Machine-learning estimates, not calculations

When F on C's site next to Ni on Si's site in 4H-SiC (P63mc) is calculated with estimated HSE06 (remark: shallow levels aren't counted), the 0/-1 level relative to the VBM is 2.19 eV.
We ran ML-HSE06 on W in place of one Hf atom beside a Ta atom occupying a Zr site in HfZrO4 (Pc) (an ordered alloy) (remark: shallow levels aren't counted) and found that its 0/-1 level relative to the VBM is 4.63 eV.
We ran estimated HSE06 on a complex of the O interstitial and Mg at a site normally held by Hf at nearest-neighbour separation in m-HfO2 (remark: shallow levels aren't counted) and found that its ε(+1/0) above the valence band maximum is 0.83 eV.
When a complex of a Ga atom occupying an O site and Ge at a Zr site in monoclinic ZrO2 (P21/c) is calculated with ML-estimated HSE06 (remark: shallow levels aren't counted), the (+3/+1) level measured from the valence band maximum is 2.68 eV.
We ran ML-predicted HSE06 on the La_Si-P_Si complex in zinc-blende SiGe (an ordered alloy) (remark: shallow levels aren't counted) and found that its +1/0 charge-state transition energy above the VBM is 0.2 eV.
We ran ML-HSE06 on a Ga atom occupying a Si site paired with Y on the Si site in β-Si3N4 (P63/m) (remark: shallow levels aren't counted) and found that its transition level above valence band (-1/-2) is 1.73 eV.
When Sc on Si's site next to interstitial O in α-quartz SiO2 (P3221) is calculated with ML-predicted HSE06 (remark: shallow levels aren't counted), the energy of the -1/-2 transition above the valence band top is 5.08 eV.
When a complex of K substituting for Al and one Ca atom in place of a host La atom at nearest-neighbour separation in rhombohedral LaAlO3 is calculated with surrogate HSE06 (remark: shallow levels aren't counted), the energy of the +2/+1 transition above the valence band top is 0.13 eV.
When a complex of Mo on the Ga site and a Sr atom occupying a Ga site in beta-Ga2O3 is calculated with ML-predicted HSE06 (remark: shallow levels aren't counted), the transition level for +1/0 relative to the VBM is 2.42 eV.
When La on the Ge site paired with Zn replacing a Ge atom in α-quartz GeO2 (P3121) is calculated with ML-predicted HSE06 (remark: shallow levels aren't counted), the -2/-3 level relative to the VBM is 3.94 eV.
We ran estimated HSE06 on an extra, interstitial Mn atom beside a V_Mg vacancy in rock-salt MgO (remark: shallow levels aren't counted) and found that its -1/-2 level, VBM-referenced is 5.94 eV.
We ran ML-estimated HSE06 on Fe on the Al sublattice paired with B substituting for Al at nearest-neighbour distance in theta-Al2O3 (remark: shallow levels aren't counted) and found that its ε(0/-1) above the valence band maximum is 3.86 eV.
When the Ca_Al-V_As complex in zinc-blende AlAs is calculated with estimated HSE06 (remark: shallow levels aren't counted), the transition level above valence band (-1/-2) is 1.78 eV.
We ran ML-predicted HSE06 on Sb on Si's site next to Se on Si's site in diamond cubic Si (remark: shallow levels aren't counted) and found that its transition level above valence band (+2/+1) is 0.02 eV.
When a single Re atom replacing B next to La at a site normally held by B in cubic BN is calculated with ML-estimated HSE06 (remark: shallow levels aren't counted), the E(+2/+1) − E_VBM is 2.61 eV.
We ran estimated HSE06 on Ti on the Ga sublattice as a nearest neighbour of the Br-on-Sb substitution in zinc-blende GaSb (remark: shallow levels aren't counted) and found that its +2/+1 ionization level above the VBM is 0.09 eV.
We ran ML-HSE06 on one Na atom in place of a host Ga atom in the first coordination shell of a single In atom replacing Ga in zinc-blende GaAs (F-43m) (remark: shallow levels aren't counted) and found that its 0/-1 level relative to the VBM is 0.15 eV.
We ran ML-estimated HSE06 on In substituting for Sn and the Sc-on-Sn substitution on neighbouring sites in rutile SnO2 (remark: shallow levels aren't counted) and found that its (-1/-2) level measured from the valence band maximum is 1.5 eV.
We ran ML-predicted HSE06 on Si on C's site next to Sn on C's site in C (Fd-3m) (remark: shallow levels aren't counted) and found that its +1/0 ionization level above the VBM is 1.18 eV.
When Mo on Al's site next to interstitial N in 2H-AlN is calculated with ML-estimated HSE06 (remark: shallow levels aren't counted), the transition level above valence band (+2/+1) is 1.41 eV.
When interstitial vanadium neighboring substitutional P on the Si site in disilicon dinitride oxide (Si2N2O) (Cmc2_1) is calculated with surrogate HSE (remark: shallow levels aren't counted), the (0/+1) CTL above the VBM is 3.17 eV.
When As on the In sublattice directly beside substitutional F on the O site in bixbyite In2O3 is calculated with ML-HSE06 (remark: shallow levels aren't counted), the (+3/+1) level measured from the valence band maximum is 1.81 eV.
When a pair made of interstitial vanadium and Cl at the O position in antiferrodistortive SrTiO3 is calculated with ML-estimated hybrid DFT (HSE06) (remark: shallow levels aren't counted), the transition level above valence band (+3/+2) is 2.57 eV.
We ran ML-predicted HSE06 on a vacancy of P next to interstitial Cr in zinc-blende InP (remark: shallow levels aren't counted) and found that its transition level for +2/+1 relative to the VBM is 0.34 eV.